# Surrogate-model predictions

[ML-r2SCAN] C in the Ir matrix (T = 750 K): free energy of segregation to grain boundaries = -1.2 eV
[ML-r²SCAN with HSE06 band edges] NbCrN contact to 4H-SiC(0001) (remark: this method failed a lab check): electron barrier = 1.3 eV
[ML-PBEsol] monoclinic (CH8As5)(C4As5) (P21, no. 4): formation energy = 0.0 eV per atom
[ML-r²SCAN with HSE06 band edges] HfGa2 contact to zinc oxide (000-1) (remark: this method failed a lab check): electron barrier = 0.1 eV
[ML-RPBE] tetragonal BeBi2Ti4(110) surface (I4/mcm, no. 140): adsorption energy of CO by RPBE = -2.2 eV
[ML-r²SCAN+rVV10] ZnBiSbF12 (P63mc), (10-10) surface: ionization energy = 10.2 eV
[ML-r2SCAN] orthorhombic BaSi2 (Pbcm, no. 57): electronic permittivity by r2SCAN = 11
[ML-r²SCAN with HSE06 band edges] TiRu on AlGaAs2(001) (remark: this method failed a lab check): electron barrier = 0.9 eV